ML-r2SCAN+U and HSE06 predicts that Zn3Fe8Pt2O19 (space group Fd-3m) has a static k value of 13.8.
ML-r2SCAN+rVV10 predicts that the Bi(01-12)/single-layer PdS2 contact has an unrelaxed interfacial cleavage energy of 0.37 J/m².